{"formula": "antimony(01-12)/monolayer palladium diselenide contact", "xc": "ML-r2SCAN+rVV10", "work per unit area to rigidly separate the interface [J m-2]": 0.36}
{"formula": "silver(111)/monolayer molybdenum ditelluride contact", "xc": "ML-r2SCAN+rVV10", "work per unit area to rigidly separate the interface [J m-2]": 0.78}
{"formula": "LaAs2", "sg": "P2_1/c", "case": "Se-on-As substitution (SeAs)", "xc": "ML-hybrid DFT (HSE06)", "remark": "further charges may be stable", "ε(0/1+) − Ev [eV]": 0.27}
{"formula": "SrSe3", "sg": "P-421m", "xc": "ML-r2SCANh", "electronic dielectric constant": 7.18}
{"formula": "Al7GeTeP7(10-14) surface", "sg": "R3m", "xc": "ML-DFT (r2SCAN)", "surface formation energy [J m-2]": 0.89}
{"formula": "amorphous Ga24As4Se65S7", "xc": "an ML model of a learned potential", "ρ_mass [g/cc]": 4.30}
{"formula": "Ga24ZrGe5O48(1 0 1) surface", "sg": "P2/m", "xc": "ML-DFT (r2SCAN)", "IP [eV]": 8.10}
{"formula": "MnGeO4", "sg": "Pmma", "case": "C-on-O substitution (CO)", "xc": "ML-hybrid DFT (HSE06)", "remark": "further charges may be stable", "ε(1-/0) − Ev [eV]": 1.84}